Task: estimate the ML-hybrid DFT (HSE06) result for a-Ge₅₀Se₃₄S₁₆ (remark: a learned potential made the glass).
Answer: predicted bandgap energy with band tails omitted 1.88 eV

Task: estimate the ML-DFT (r2SCAN) result for SSrGe₄ (P3̄m1).
Answer: predicted bandgap energy 0.03 eV

Task: estimate the ML-DFT (r2SCAN) result for a neutral C vacancy in Ta₄NiC₄ (I4/m) (in the carbon-rich limit).
Answer: energy of formation 1.27 eV

Task: estimate the ML-DFT (r2SCAN) result for Sr2BiTeIO6 (P21).
Answer: predicted bandgap energy 2.58 eV

Q: What does ML-r²SCAN+rVV10 give for amorphous B36C49H15 at 2.484 g/cm³ (remark: a learned potential made the glass)?
A: The tensile modulus is 353 GPa.

Q: What does ML-r²SCAN+rVV10 with HSE06 band edges give for VH₂ (111) on a SrBi₂Ta₂O₉ (100) substrate (remark: this method failed a lab check)?
A: The E_c − E_F at the interface is 0.69 eV.

Task: estimate the ML-r²SCAN with HSE06 band edges result for the Cd₂SeTe (001)–TaIr interface (remark: this method failed a lab check).
Answer: E_c − E_F at the interface 0.07 eV

Q: What does ML-DFT (r2SCAN) give for Rb3KCa2H8 (P-3m1)?
A: The electron effective mass is 0.70 m_0.

Task: estimate the ML-HSE06 + spin-orbit coupling result for In0.75Ga0.25As0.6875P0.3125/GaAs0.75Sb0.25 on In0.75Al0.25As(001) (remark: this method failed a lab check).
Answer: conduction band offset ΔE_c (positive if lower in In₀.₇₅Ga₀.₂₅As₀.₆₈₇₅P₀.₃₁₂₅) 0.17 eV

Q: What does ML-r²SCAN+rVV10 give for potassium yttrium borohydride (P4̄2m)?
A: The electron effective mass is 1.91 m_0.

Task: estimate the ML-hybrid DFT (HSE06) result for Mg₂ThH₈ (Immm).
Answer: predicted bandgap energy 2.91 eV

Task: estimate the ML-r²SCAN+rVV10 result for RbDyS₂ (0001) covered by WSi₂ (110) (remark: this method failed a lab check).
Answer: ideal work of separation 0.31 J/m²

Q: What does ML-r²SCAN and HSE06 give for SrScRhO₄ (Pnma)?
A: The high-frequency dielectric constant is 5.06.

Q: What does ML-hybrid DFT (HSE06) give for Cs3KRe2N6 (Cmc21)?
A: The predicted bandgap energy is 2.56 eV.

Q: What does ML-r²SCAN+U give for Cd₂CuSbF₁₀ (C2/c)?
A: The compression modulus is 46.9 GPa.

Task: estimate the ML-r²SCAN+rVV10 with HSE06 band edges result for C replacing Se in AgCd₂GaSe₄ (I4̄2m) (under the most favorable growth conditions for the defect) (remark: further charges may be stable).
Answer: defect formation energy at mid-gap 4.80 eV